In place of calculations or measurements, all entries below give a machine-learned model's estimate of what the named method would yield. Some random noise has been added.

The ML-HSE functional places the association energy for neutral defects (energy released on pairing) for F on O's site next to interstitial B in monoclinic ZrO2 (P21/c) at about -0.7 eV.
As for the Cu_{Si}–Ti_{Si} center in 3C-silicon carbide (F-43m, No. 216), the pair binding energy for neutral pair from neutral constituents (positive if bound) with ML-HSE comes out at 0.34 eV.
The ML-HSE number for the association energy (neutral defects, energy cost of separating the pair) of Au on W's site next to interstitial Mo in 2H-WSe2 (P63/mmc) is 4.69 eV.
Our ML-HSE estimate of the association energy (isolated defects minus complex) for neutral defects for a vacancy–silver defect pair ($\mathrm{V_{B}}$–$\mathrm{Ag_{i}}$) in cubic boron monoarsenide is 4.6 eV.
According to ML-HSE, the pairing energy (neutral defects, positive means attraction) for the V_Zr–Ni_i complex in monoclinic ZrO2 equals 7.69 eV.
Here the binding energy Eb (neutral defects, energy cost of separating the pair) for the P–Fe complex (P_O–Fe_i) in C-type scandia is given by ML-HSE as 3.36 eV.
